Estimates from a network trained on simulations for possibly hypothetical materials (not first-principles results)

crystal  space group  case  functional  remark  result
CsRu3O6  P2_1/m  -  ML-DFT (r2SCAN)  -  plasma energy ħω_p 0.95 eV
Sr2PdSn2O8  C2/m  (42-1) surface plane  ML-r²SCAN+U  -  surface formation energy 1.04 J/m2
Sb(0001) on Mo2C(110) (ζ-Fe2N structure)  -  -  ML-r²SCAN+rVV10  this method failed a lab check  ideal work of separation (W_sep) 2.20 J/m2
glassy 59.4SnO2–29Ga2O3–11.6TeO2 (mol%)  -  -  ML-DFT (r2SCAN)  a learned potential made the glass  DC dielectric constant 13.5
Ca3Zn2Al9  Immm  -  ML-DFT (r2SCAN)  -  compression modulus 63 GPa
SrRhPdInSn  P-3c1  (0001) surface plane  ML-RPBE  -  DFT-RPBE adsorption energy E_ads of O -0.71 eV
PtIr2O6  Cmmm  (010) surface  ML-DFT (r2SCAN)  -  r²SCAN adsorption energy of CH3 -0.46 eV
nickel(110)/molybdenum disulfide monolayer junction  -  -  ML-r²SCAN+rVV10  -  unrelaxed interfacial cleavage energy 1.74 J/m2
GaTa7O19  P-6c2  -  ML-r²SCANh  without LO-TO splitting  maximum zone-center phonon frequency (no LO-TO splitting) 1007 cm-1
CrNb9O7  P4/mmm  -  ML-DFT (r2SCAN)  -  shear modulus of elasticity 123 GPa
CaBi2O6  P42/mnm  -  ML-hybrid DFT (HSE06)  -  ε_inf 5.13
β-Al1.25Ga0.75O3/β-Al0.75In0.25GaO3 on β-AlGaO3(−201)  -  -  an ML model of a dielectric-dependent hybrid + SOC  this method failed a lab check  CBO (β-Al0.75In0.25GaO3 relative to β-Al1.25Ga0.75O3) -0.60 eV
elemental mercury  P6_3/mmc  -  ML-r²SCAN, quasi-harmonic to first order  -  direction-averaged linear expansion coefficient αL(300 K) computed with the r2SCAN functional 29.3 ppm/K
glassy 62HfO2–29TiO2–9WO3 (mol%)  -  -  ML-r²SCAN+rVV10  a learned potential made the glass  density ρ 7.64 g/cc
AgCd2GaSe4  P-1  -  ML-DFT (r2SCAN)  -  static εr 10.5
Ca2HgF6  P-3m1  -  ML-r²SCAN0  without LO-TO splitting  maximum zone-center phonon frequency (no LO-TO splitting) 432 cm-1
Sr2Ni3PbO6  Cmc2_1  (100) surface plane  ML-RPBE  -  DFT-RPBE adsorption energy E_ads of C 3.86 eV
BiMg2AlTe2  P3m1  Te-on-Bi antisite  ML-r²SCAN+rVV10 with HSE06 band edges  further charges may be stable  (1+/0) defect level above the top of the valence band 1.39 eV
Ca2MgO3  P-3m1  -  ML-DFT (r2SCAN)  without LO-TO splitting  maximum zone-center phonon frequency (no LO-TO splitting) 560 cm-1
Cr2Ga6CoSe4S9  Imm2  -  ML-DFT (r2SCAN)  -  conduction-band effective mass 5.5 m_e
glassy 27.5La2O3–25.2Al2O3–47.3GeO2 (mol%)  -  -  ML-DFT (r2SCAN)  a learned potential made the glass  form. energy -3.03 eV per atom
La4N2Se2S  C2/m  (11-2) surface plane, from the bulk band edges  ML-hybrid DFT (HSE06)  -  ionization energy 4.37 eV
TaNbV3Mo6  P4_2/mmc  -  ML-DFT (r2SCAN)  -  formation energy from the elements -0.08 eV per atom
Fe3InO6  Pc  Ga on In's site  ML-DFT (r2SCAN)  further charges may be stable  (0/1-) defect level above the top of the valence band 3.21 eV
SnSeO4  P-1  -  ML-r²SCAN and r²SCAN+rVV10  -  ε_inf 3.73
potassium tetrachloropalladate(II) (001)/silicon(110) interface, coincidence cell 2  -  -  ML-r²SCAN+rVV10 with HSE06 band edges  -  VBO (K2PdCl4 relative to Si) -0.72 eV
two-layer black phosphorus  -  -  ML-r²SCAN+rVV10  this method failed a lab check  interfacial work of separation 0.374 J/m2
Al with Y in solid solution (650 K)  -  -  ML-DFT (r2SCAN)  -  Gibbs energy of GB segregation -0.92 eV
Mg3BeTeAs2S6  R3m  -  ML-HSEsol  without LO-TO splitting  maximum zone-center phonon frequency (no LO-TO splitting) 569 cm-1
B7AlO12  P2_12_12_1  -  ML-DFT (r2SCAN)  without LO-TO splitting  maximum zone-center phonon frequency (no LO-TO splitting) 1612 cm-1
ZrRu2O5  Pmn2_1  -  ML-DFT (r2SCAN)  without LO-TO splitting  maximum zone-center phonon frequency (no LO-TO splitting) 693 cm-1
non-crystalline Mo80Ti5Si11Cu4  -  -  ML-DFT (r2SCAN)  a learned potential made the glass; the modulus is about 15% above a fully relaxed glass's  E 175 GPa